Task: estimate the ML-r2SCAN shifted to the HSE06 gap result for LiAlC (R-3m).
Answer: photovoltaic efficiency limit of a 0.5 μm film from direct optical transitions 2.5 %

Q: What does ML-r2SCAN shifted to the HSE06 gap give for Bi3Au3Sb4 (I-43d)?
A: The photovoltaic efficiency limit of a 0.5 μm film from direct optical transitions is 17.6 %.